Predictions of a model fitted to DFT for materials that may not exist (not calculations).

Co₇₂Fe₁₅Zr₁₃ metallic glass by ML-r²SCAN (remark: a learned potential made the glass) -> mass density 8.3 g cm⁻³
PtAl(110)/cubic PbTiO₃(100) interface by ML-r²SCAN+rVV10 (remark: this method failed a lab check) -> separation work 1.9 J/m²
Al₀.₀₆₂₅In₀.₉₃₇₅As/In₀.₄₃₇₅Al₀.₅₆₂₅As₀.₅P₀.₅ interface, coherently strained to (001)-oriented AlAs by ML-HSE06 + spin-orbit coupling (remark: this method failed a lab check) -> CBO (second layer − the first layer) 0.8 eV
O-doped Ir at 550 K by ML-r²SCAN -> ΔG_seg at grain boundaries -1.4 eV
Ta₂AlC(0001) contact on Sb₂Te₂Se(0001) by ML-r²SCAN+rVV10 with HSE06 band edges (remark: this method failed a lab check) -> E_c − E_F at the interface -0.3 eV
SrIr6SiSb3 (space group P-6m2) by ML-r²SCAN -> formation energy from the elements -0.4 eV/atom
HfSi2 on ZnO(000-1) by ML-r²SCAN with HSE06 band edges (remark: this method failed a lab check) -> E_c − E_F at the interface 0.2 eV
trigonal EuB₁₂H₁₂ (space group P31c, #159) by ML-r²SCAN -> hole effective mass 41 m0
rhombohedral Hf₃C (space group R3̄c, #167) by ML-r²SCAN -> bulk resistivity at room temperature 77 μΩ·cm
rhombohedral CrSbSn (space group R3, #146), antimony–tin anti-site defect pair, charge: 0 by ML-r²SCAN -> site-exchange energy for two neighboring atoms 0.2 eV
AlHf3N4 (space group P63/mmc), (10-12) surface by ML-r²SCAN -> E_surf 1.8 J/m²
Lu2Mn2O5 (space group Pnnm) by ML-r²SCAN+U -> hole effective mass 5 m0
BaRa7V8Te3S21 (space group P4mm) by ML-r²SCAN and HSE06 -> electronic contribution to the dielectric constant 6.3
orthorhombic NaMgPO₄ (space group Cmc2₁, #36) by ML-r²SCAN+U -> hole effective mass 6 m0
Ge(100)/Ge(110) interface by ML-r²SCAN+rVV10 (remark: this method failed a lab check) -> separation work 2.1 J/m²
hexagonal LaPtSb (space group P6₃/mmc, #194) by ML-r²SCAN -> bulk resistivity at room temperature 68 μΩ·cm
Rh(111)/rock salt-type TaN(110) interface by ML-r²SCAN+rVV10 (remark: this method failed a lab check) -> ideal work of separation (W_sep) 4.8 J/m²
monoclinic CdBi₄S₇ (space group Cm, #8) by ML-r²SCAN+rVV10 -> estimated E_g 1.2 eV
In(101)/MgF₂(101) interface by ML-r²SCAN+rVV10 (remark: this method failed a lab check) -> ideal work of separation (W_sep) 0.3 J/m²
amorphous 62.8SiO₂·23.7La₂O₃·9TiO₂·4.5Y₂O₃ by an ML model of a learned potential -> mass density 4.2 g cm⁻³
orthorhombic Ho₂Ir₂Al (space group Immm, #71) by ML-r²SCAN -> ħω_p 3.9 eV
monoclinic Rb₅KBr₆ (space group C2/m, #12) by ML-HSE06 with spin-orbit coupling where it matters, averaged at 300 K -> avg. m_h* at the HSE06 level 4 m0
BaCaPF (space group P21) by ML-r²SCAN (remark: without LO-TO splitting) -> highest Γ-point phonon frequency 342 1/cm
cubic Mg₂ZrPt (space group F4̄3m, #216) by ML-r²SCAN -> hole effective mass 0.7 m0
hexagonal Sr₃Y₂Ti₂AlSF₈ (space group P6̄2m, #189), neutral strontium monovacancy (V_Sr), under strontium-rich conditions by ML-r²SCAN -> formation energy E_f 2.7 eV
InPO₄(011)/Ca₃BiN(110) junction, coincidence cell 2 by ML-r²SCAN+rVV10 with HSE06 band edges -> VBO (film − the substrate) -4.0 eV
amorphous Cr68Al32 oxide by ML-r²SCAN+rVV10 (remark: a learned potential made the glass) -> formation energy per atom -2.4 eV/atom
β-In₀.₅Al₀.₅GaO₃/β-Al₁.₅In₀.₂₅Ga₀.₂₅O₃ interface, coherently strained to (001)-oriented β-Al₀.₅In₀.₂₅Ga₁.₂₅O₃ by an ML model of a dielectric-dependent hybrid + spin-orbit coupling (remark: this method failed a lab check) -> CBO (second layer − the first layer) 0.9 eV
trigonal Ca₄Nb₂TlCO₁₂ (space group P3̄c1, #165) by ML-r²SCAN -> electronic contribution to the dielectric constant 4.6
rhombohedral MgSeO₃·6H₂O (space group R3, #146) by ML-r²SCAN+rVV10 -> modulus of elasticity in shear 12 GPa
amorphous 67.5ZnO·21.9Ga₂O₃·10.6Sc₂O₃ by ML-r²SCAN+rVV10 (remark: a learned potential made the glass) -> mass density 5.1 g cm⁻³
triclinic Cd₃(LaO₃)₂ (space group P1̄, #2) by ML-HSE -> estimated E_g 2.7 eV